# Values estimated by a neural network (not first-principles results)

crystal; space group; case; functional; remark; result
orthorhombic EuCd2; No. 74; (101) face; ML-r²SCAN; -; work function φ 3.01 eV
Zr0.46Si0.38B0.16O1.92 glass; -; -; ML-r²SCAN with HSE06's shift; "a learned potential made the glass; this method failed a lab check"; predicted Tauc gap 5.51 eV
TlSc15Ta16O64; C2; -; ML-HSE06; -; predicted E_gap 4.70 eV
Fe0.49Co0.32Ta0.13Ca0.06 glass; -; -; ML-r²SCAN; a learned potential made the glass; formation energy E_f 0.11 eV per atom
CoAl (110) in contact with SnO2 (110); -; -; ML-r²SCAN+rVV10 with HSE06 band edges; -; n-SBH -0.31 eV
In2W3O12; P2/c; -; ML-HSE06; -; predicted E_gap 4.77 eV
triclinic Cu2Hg3Ga2S2Br6; No. 2; -; ML-r²SCAN; -; ε_elec from r2SCAN 4.84
rhombohedral BiBSe3; No. 148; (0001) face; ML-r²SCAN+rVV10; -; surface energy γ 0.13 J/m2